Estimated by a model fitted to DFT

- Sb(0001) on CaMoO4(112) (scheelite structure): estimated r2SCAN+rVV10 (remark: this method failed a lab check: a work of adhesion's change between two substrates) reversible work per unit area to separate the interface into two free surfaces 0.3 J/m2
- Sn(110) (I4<sub>1</sub>/amd) on a Cd(0001) (P6<sub>3</sub>/mmc) substrate: estimated r2SCAN+rVV10 work per unit area to separate the interface into two free surfaces 0.91 J/m2
- Cr<sub>3</sub>Si(111) (Pm-3n) on a Cu<sub>2</sub>MgSiSe<sub>4</sub>(110) (Pmn2<sub>1</sub>) substrate: estimated r2SCAN+rVV10 (remark: this method failed a lab check: work of separation) work per unit area to separate the interface into two free surfaces 2.01 J/m2
- HoRh(110) (Pm-3m) on a Ta<sub>3</sub>B<sub>2</sub>(111) (P4/mbm) substrate: estimated r2SCAN+rVV10 work per unit area to separate the interface into two free surfaces 3.71 J/m2